In₂Pd₃Zn₂ (space group C2/m, no. 12) by ML-r2SCAN => Re ε_r at 633 nm wavelength -9
ScNi4P (space group F-43m) by ML-r2SCAN => Re ε_r at 633 nm wavelength 0